Estimates for ideal, clean interfaces

{"compound": "cubic HfRu (100)/orthorhombic CuSe2 (001) junction", "method": "ML-r2SCAN+rVV10", "work of separation [J/m²]": 3.8}
{"compound": "cubic Ba3SnO (110)/orthorhombic Hf3AlN (010) junction", "method": "ML-r2SCAN+rVV10", "work of separation [J/m²]": 1.5}
{"compound": "orthorhombic WTe2 (001)/tetragonal Ta5Si3 (101) junction", "method": "ML-r2SCAN+rVV10", "work of separation [J/m²]": 1.5}
{"compound": "cubic AuZn (110)/cubic La2Zr2O7 (110) junction", "method": "ML-r2SCAN+rVV10", "remark": "this method failed a lab check: work of separation", "work of separation [J/m²]": 0.8}
{"compound": "tetragonal Co2B (101)/monoclinic CuAl (10-1) junction", "method": "ML-r2SCAN+rVV10", "work of separation [J/m²]": 4}
{"compound": "VB (111) (CrB structure)/Ce (001) interface", "method": "ML-r2SCAN+rVV10", "remark": "this method has passed no lab check, and failed one on pairs that react", "work of separation [J/m²]": 3.3}
{"compound": "cubic MgAg (111)/cubic CaS (100) junction", "method": "ML-r2SCAN+rVV10", "remark": "this method failed a lab check: work of separation", "work of separation [J/m²]": 0.8}
{"compound": "cubic Ti3AlN (110)/hexagonal MoP (10-10) junction", "method": "ML-r2SCAN+rVV10", "work of separation [J/m²]": 4.1}
{"compound": "I4/mmm In(110) on I-4 Zr3Te(110)", "method": "ML-r2SCAN+rVV10", "work of separation [J/m²]": 2.9}
{"compound": "I4mm Pb2ZrTiO6(110) [perovskite (100)] on P-43m Cu3NbSe4(100)", "method": "ML-r2SCAN+rVV10", "work of separation [J/m²]": 0.9}
{"compound": "cubic Mo3Ge (100)/hexagonal AlTi4N3 (0001) junction", "method": "ML-r2SCAN+rVV10", "work of separation [J/m²]": 4.9}
{"compound": "cubic InTe (111)/hexagonal WC (10-11) junction", "method": "ML-r2SCAN+rVV10", "work of separation [J/m²]": 2.1}
{"compound": "La2SiO5 (100) (X1 oxyorthosilicate structure)/Zn (0001) interface", "method": "ML-r2SCAN+rVV10", "remark": "this method failed a lab check: a work of adhesion's change between two substrates", "work of separation [J/m²]": 0.8}
{"compound": "P63/mcm Nb5N6(10-10) on Im-3m Cr(110)", "method": "ML-r2SCAN+rVV10", "work of separation [J/m²]": 3.6}
{"compound": "cubic NiAl (110)/cubic YNiSb (110) junction", "method": "ML-r2SCAN+rVV10", "remark": "this method failed a lab check: work of separation", "work of separation [J/m²]": 2.1}
{"compound": "cubic Al (100)/hexagonal La (0001) junction", "method": "ML-r2SCAN+rVV10", "work of separation [J/m²]": 2.3}
{"compound": "cubic YPt3 (110)/cubic CsPbCl3 (100) junction", "method": "ML-r2SCAN+rVV10", "remark": "this method failed a lab check: work of separation", "work of separation [J/m²]": 1.4}
{"compound": "Fm-3m TaN(100) on Fm-3m YSe(100)", "method": "ML-r2SCAN+rVV10", "work of separation [J/m²]": 1.2}
{"compound": "orthorhombic FeAl6 (001)/trigonal HfSe2 (0001) junction", "method": "ML-r2SCAN+rVV10", "remark": "this method failed a lab check: work of separation", "work of separation [J/m²]": 0.7}
{"compound": "P4/nmm NaMgAs(001) on P63mc BeO(10-10)", "method": "ML-r2SCAN+rVV10", "work of separation [J/m²]": 0.7}
{"compound": "cubic YZn (111)/rhombohedral MoS2 (0001) junction", "method": "ML-r2SCAN+rVV10", "remark": "this method failed a lab check: work of separation", "work of separation [J/m²]": 1.4}
{"compound": "cubic Yb (100)/tetragonal CaO2 (001) junction", "method": "ML-r2SCAN+rVV10", "remark": "this method failed a lab check: work of separation", "work of separation [J/m²]": 7.5}
{"compound": "cubic BeS (110)/rhombohedral LiCoO2 (0001) junction", "method": "ML-r2SCAN+rVV10", "work of separation [J/m²]": 0.5}
{"compound": "Fd-3m ZrW2(111) on Pm-3m LuMg(110)", "method": "ML-r2SCAN+rVV10", "work of separation [J/m²]": 3.8}